Approximate values from a learned model for possibly hypothetical materials (not calculations)

compound; symmetry; functional; remark; result
BaAg2SiO4; I222; ML-HSE; -; electronic permittivity 3.73
CoSi2 (111)/hexagonal CdS (0001)A interface; -; ML-r2SCAN+rVV10; this method failed a lab check; work of separation 1.15 J/m²
C8H8ClNO2; P21; ML-r²SCAN; -; hole mass 8.3 m_e
Ti3TaGe2C2; P3m1; ML-r²SCAN; -; plasma energy in r2SCAN 4.53 eV
amorphous SiO2/HfO2 with an oxide layer of 50% P and 50% U; -; ML-r²SCAN; "a learned potential made the glass; this method failed a lab check; the HfO2 is largely crystalline"; threshold shift -0.452 V
Zn2Ni4SbPd4; C2/m; ML-r²SCAN; -; plasma frequency 4.02 eV
InxGa1−xP (x = 0.625)/GaSb interface, strained to InP (001); -; ML-HSE06 + spin-orbit coupling; this method failed a lab check; hole barrier from the first layer into the second -1.11 eV
Sc5NiAg2; Pbam; ML-r²SCAN; -; plasma frequency 2.11 eV